Approximate values from a learned model for real and hypothetical materials (not first-principles results).

Compound  Symmetry  Functional  Static dielectric constant κ
Sr4Ta2O9  I422  ML-r²SCANh  16.8
CoAuF6  P-1  ML-r²SCAN+U and HSE06  5.75